- Ti6Al4Sb2As9 (I4/mmm): ML-r²SCAN plasma frequency ωp 3.02 eV
- monolayer TiS3 on TiN(110): ML-r2SCAN+rVV10 rigid work of separation 2.75 J m-2
- La6InRh5 (Cmmm, orthorhombic): ML-r²SCAN plasma frequency ωp 3.33 eV
- Na3Mg(CO3)(AsO4) (P21/m, monoclinic): ML-HSE06 optical permittivity ε_opt 2.40
- Hf2(YO4)(VO4) (I-4m2, tetragonal), temperature: 300: ML-r²SCAN isotope-pure κph at room temperature, averaged over directions (BTE, r2SCAN) 4.9 W m-1 K-1
- YTa3Se6 (P6322, hexagonal), Ta-on-Y antisite defect: ML-r2SCAN+rVV10 with HSE06 band edges (remark: further charges may be stable) (+/0) charge transition level above the VBM 0.34 eV
- rhodium, isolated C impurity: ML-r²SCAN heat of solution with respect to the pure elemental solute 1.94 eV
- strontium orthotitanate (I4/mmm, tetragonal), Sr vacancy, growth conditions giving the lowest defect formation energy: ML-r2SCAN with HSE06 band edges (remark: further charges may be stable) defect formation enthalpy with the Fermi energy at midgap 1.96 eV